According to ML-r2SCAN+rVV10 shifted to the HSE06 gap, monoclinic Rb₂U₂VSe₆ (space group C2/m) has an optical absorption edge at 10 μm⁻¹ (direct transitions only) of 1.13 eV. According to ML-r2SCAN shifted to the HSE06 gap, cubic K₂SnWO₆ (space group Fm-3m) has an index of refraction at 589 nm of 2.16. According to ML-r²SCAN, trigonal ScCrNiO₆ (space group P-31m) has a lowest plasmon excitation energy of 6.1 eV. At the ML-r²SCAN level, tetragonal CuPd₃ (space group I4/mmm) shows a Young's modulus of 141 GPa. According to ML-r²SCAN, monoclinic La₃Ga₅NiAg₅Rh₄ (space group Pc) has an interband ε2 at 2 eV of 16.2. At the ML-r2SCAN+rVV10 level, rhombohedral NaNdSe₂ (space group R-3m) (at 300 K) shows a median MFP of heat-carrying phonons of 16.4 nm. At the ML-r2SCAN + SOC level, tetragonal sodium aluminum dioxide (space group I4mm) shows a conduction-band spin-splitting coefficient α of 0.0482 eV Å. According to ML-r2SCAN+rVV10, a KZnF₃ (100) (Pm-3m)/NaYS₂ (10-14) (R-3m) stack has a shortest nearest-neighbour distance across the interface of 2.23 Å. At the ML-r2SCAN+rVV10 level, monoclinic RbNb₂SeS₁₀ (space group C2/c) shows a mh* along c of 4.1 m_0. According to ML-r²SCAN, rhombohedral Sc₄RuYGa₂ (space group R-3m) has an ε1 at 633 nm of 1.5. According to ML-r²SCAN, rhombohedral Hf₃Mo₁₀C₁₃ (space group R-3m) has a total density of states (TDOS) at EF of 0.250 per eV per atom. At the ML-r²SCAN level, Co4RhPd (space group F-43m) shows a L* (CIELAB colour) of 82.7.